AlMnCrC (P-3m1) was studied in ML-r2SCAN, where its transverse sound velocity equals 4.82 km/s.
Al3MnGd2 (P6_3/mmc) was studied in ML-r2SCAN, where its transverse sound velocity equals 3.12 km/s.
Within ML-r2SCAN, Al7Zn2Ta2 (C2/m) is found to have a transverse sound velocity of 3.22 km/s.
Within ML-r2SCAN+rVV10, AgSbSe (Pmn2_1) is found to have a transverse sound velocity of 1.32 km/s.
InAs3O9 (Cc) was studied in ML-r2SCAN, where its transverse sound velocity equals 2.51 km/s.
Within ML-r2SCAN, CaY3AlNi3Ge4Ru4 (P-4m2) is found to have a transverse sound velocity of 2.85 km/s.
Within ML-r2SCAN, Ru3Co3ScP4 (P-6m2) is found to have a transverse sound velocity of 3.79 km/s.
Within ML-r2SCAN, RbHTeO3 (P-1) is found to have a transverse sound velocity of 1.71 km/s.
Within ML-r2SCAN+U, Mg3LaNi2O8 (Amm2) is found to have a transverse sound velocity of 4.04 km/s.
VHf4B6 (Cmmm) was studied in ML-r2SCAN, where its transverse sound velocity equals 4.25 km/s.
Sn2ZnAs2 (R-3m) was studied in ML-r2SCAN+rVV10, where its transverse sound velocity equals 2.08 km/s.
Within ML-r2SCAN, Ta12Ga9Si3Mo4Ru4 (R-3m) is found to have a transverse sound velocity of 3.05 km/s.
Within ML-r2SCAN, Ti3Co2Te8 (C2/m) is found to have a transverse sound velocity of 1.96 km/s.
Within ML-r2SCAN, cubic hafnium pyrovanadate (Pa-3) is found to have a transverse sound velocity of 3.02 km/s.
Sr6Se5S (C2/m) was studied in ML-r2SCAN+rVV10, where its transverse sound velocity equals 2.69 km/s.
Fe4Be3Si3O12Te (P-1) was studied in ML-r2SCAN+U, where its transverse sound velocity equals 3.48 km/s.
Within ML-r2SCAN, Ni8Cu6Al3MgLa4 (P4/mmm) is found to have a transverse sound velocity of 2.04 km/s.
Within ML-r2SCAN, Bi6Fe6Ho (P6/mmm) is found to have a transverse sound velocity of 1.75 km/s.
Zr3ScF15 (R-3c) was studied in ML-r2SCAN+U, where its transverse sound velocity equals 3.66 km/s.
Within ML-r2SCAN, SrCaBiSbO6 (R3m) is found to have a transverse sound velocity of 2.94 km/s.
Within ML-r2SCAN+U, Cu2LiO3 (Immm) is found to have a transverse sound velocity of 3.31 km/s.
Ir2Rh4Ru2C (I4/mmm) was studied in ML-r2SCAN, where its transverse sound velocity equals 3.53 km/s.
Bi2AgTi6 (P-62m) was studied in ML-r2SCAN, where its transverse sound velocity equals 2.36 km/s.
RuPd6Sc (P4/mmm) was studied in ML-r2SCAN, where its transverse sound velocity equals 2.55 km/s.
NpOAs (P4/nmm) was studied in ML-r2SCAN, where its transverse sound velocity equals 2.24 km/s.
Ru2Fe14InAl12Mg (Cm) was studied in ML-r2SCAN, where its transverse sound velocity equals 3.51 km/s.
Within ML-r2SCAN+rVV10, ScY2P (R-3m) is found to have a transverse sound velocity of 2.78 km/s.
Within ML-r2SCAN, Ca2ZnSi2 (C2/m) is found to have a transverse sound velocity of 3.77 km/s.
Sn3Co3Cu6Se4S8 (Cm) was studied in ML-r2SCAN, where its transverse sound velocity equals 2.45 km/s.
Ni3Sn2As2 (R-3m) was studied in ML-r2SCAN, where its transverse sound velocity equals 2.07 km/s.
Within ML-r2SCAN, PtRhZr6 (I4/mmm) is found to have a transverse sound velocity of 2.44 km/s.
Within ML-r2SCAN, ZnPt4 (I4/m) is found to have a transverse sound velocity of 1.86 km/s.